Output of a DFT surrogate for known or invented materials (not first-principles results).

Ca3AgSn3 (C2/m), (510) surface
functional: ML-DFT-r2SCAN
E$_{surf}$: 0.70 J/m^2

Pt3In (I4/mmm), (111) surface
functional: ML-DFT-r2SCAN
E$_{surf}$: 1.58 J/m^2

(110) Ti$_{3}$PH surface (Pm-3m)
functional: ML-DFT-PBEsol
E$_{surf}$: 2.06 J/m^2

YPS (Y$_{2}$Si$_{2}$O$_{7}$) (C2/m), (110) surface plane
functional: ML-DFT-r2SCAN
E$_{surf}$: 1.10 J/m^2

(001) ZrWSe$_{4}$ surface (P2/m)
functional: ML-r2SCAN+rVV10
E$_{surf}$: 0.16 J/m^2

(100) K$_{5}$Nb(CN)$_{8}$ surface (I-4)
functional: ML-DFT-r2SCAN
E$_{surf}$: 0.19 J/m^2

(10-1) NbGe$_{15}$Sn$_{8}$Bi$_{8}$ surface (C2)
functional: ML-DFT-r2SCAN
E$_{surf}$: 0.58 J/m^2

ZnGa2GeN4 (Pc), (010) surface
functional: ML-r2SCAN+rVV10
E$_{surf}$: 2.04 J/m^2

barium metagermanate (BaGeO$_{3}$) (P-62m), (10-10) surface plane
functional: ML-r2SCAN+U+rVV10
E$_{surf}$: 0.72 J/m^2

Ni5Cu2Zn (I4/mmm), (114) surface
functional: ML-DFT-r2SCAN
E$_{surf}$: 1.87 J/m^2

(31-1) CaNiZn$_{11}$ surface (C2/m)
functional: ML-DFT-r2SCAN
E$_{surf}$: 1.09 J/m^2

strontium tin oxide (SrSnO$_{3}$) (C2/c), (311) surface plane
functional: ML-DFT-r2SCAN
E$_{surf}$: 1.05 J/m^2

(110) Li$_{5}$Al$_{2}$Ga$_{3}$Se$_{10}$ surface (Pna2$_{1}$)
functional: ML-r2SCAN+rVV10
E$_{surf}$: 0.51 J/m^2

(100) Y$_{3}$ZnTi surface (Imma)
functional: ML-DFT-r2SCAN
E$_{surf}$: 1.17 J/m^2

(110) Na$_{4}$BeBi$_{2}$ surface (I4/mcm)
functional: ML-r2SCAN+rVV10
E$_{surf}$: 0.39 J/m^2

K2SnTe3O12 (R-3m), (01-15) surface
functional: ML-DFT-r2SCAN
E$_{surf}$: 1.14 J/m^2